# A fitted model's guesses for possibly hypothetical materials (not calculations)

We ran ML-r2SCAN+rVV10 on V3B4 (001) [Immm]/barium titanate (11-20) [R3m] (remark: this method failed a lab check) and found that its W_sep is 2.23 J/m^2.
We ran ML-r2SCAN+U on TiMn4VSb3O15 [F-43m] and found that its shear modulus is 74 GPa.
We ran ML-r2SCAN+rVV10 on gold (100) [Fm-3m]/scandium oxide (100) [Ia-3] (remark: this method failed a lab check) and found that its W_sep is 1.05 J/m^2.
We ran ML-r2SCAN with HSE06 band edges on the V_Ga defect in ScGa7Si8O28 [P21] (in the growth that favours it most) (remark: further charges may be stable) and found that its formation energy with the Fermi level at midgap is 4.34 eV.
We ran ML-HSE on Ba6Ho2Ga2Cl2O11 [Cmce] (remark: 4f levels left out) and found that its estimated Eg is 5.17 eV.
When Ba4GeS5 [I-4] is calculated with ML-r2SCAN and r2SCAN+rVV10, the static relative permittivity is 17.3.
When the (101) surface plane of CrAsO [I4/mmm] is calculated with ML-RPBE, the E_ads(N) from RPBE is 0.61 eV.
When GeS2 [Fdd2] is calculated with ML-r2SCAN and r2SCAN+rVV10, the static relative permittivity is 7.2.
We ran ML-r2SCAN, quasi-harmonic to first order on Y9Cr4Co3C15 [P-1] and found that its r²SCAN orientation-averaged coefficient of linear thermal expansion at 300 K is 7.1 ppm/K.
We ran an ML model of a learned potential on Si–Ta–O–N glass (18.8 at.% Si, 13.1 at.% Ta, 63.3 at.% O and 4.8 at.% N) and found that its specific mass is 4.24 g/cm^3.
We ran ML-r2SCAN+rVV10 with HSE06 band edges on germanium (110) [Fd-3m] with a thulium oxyiodide (001) [P4/nmm] overlayer (remark: 4f levels left out) and found that its VBM of TmOI relative to Ge is -2.17 eV.
We ran ML-r2SCAN+rVV10 with HSE06 band edges on Se on S's site in BPS4 [I222] (in the growth that favours it most) (remark: further charges may be stable) and found that its formation energy with the Fermi level at midgap is 0.28 eV.
When LiNd3O4I2 [Amm2] is calculated with ML-HSE (remark: 4f levels left out), the estimated Eg is 4.59 eV.
When the gold–hydrogen anti-site defect pair in Hf6H28AuC20S16 [Pmm2] (charge: 0) is calculated with ML-r2SCAN+rVV10, the E_f (close antisite pair) is 1.33 eV.
When Ba7P2H42Pt8 [R-3m] is calculated with ML-r²SCAN, the CBM effective mass is 0.76 mₑ.
When Ga2CrVO6 [R3] is calculated with ML-r²SCAN, the shear modulus is 91 GPa.
We ran ML-r²SCAN on Cs2Y9Hf10Sc9S48 [P-1] and found that its mean linear CTE at 300 K is 12.4 ppm/K.
When the (311) surface plane of ThNH [F-43m] (from the bulk band edges) is calculated with ML-HSE, the valence band maximum below the vacuum level is 4.36 eV.
We ran ML-r²SCAN on Si28.1Mg2.8La2.4Ti1.4O65.3 glass (remark: a learned potential made the glass) and found that its formation energy per atom (ΔEf) is -2.98 eV per atom.
When a neutral Cs vacancy in Cs2TeCl2F4 [P-1] (Cs-rich) is calculated with ML-r²SCAN, the formation enthalpy is 5.65 eV.
When Ti15.6Zn14.9Nb6.7O62.8 glass is calculated with ML-r2SCAN+rVV10 (remark: a learned potential made the glass), the elastic modulus is 102 GPa.
We ran ML-r2SCAN and HSE06 on Y2Zr2S7 [Imm2] and found that its ε∞ is 8.1.
When monolayer MoSi2N4 on Sn(101) is calculated with ML-r2SCAN+rVV10, the Wad (unrelaxed) is 0.29 J/m^2.
When RuGa deposited on β-Ga2O3 (001) is calculated with ML-r2SCAN with HSE06 band edges (remark: this method failed a lab check), the electron Schottky barrier is 0.85 eV.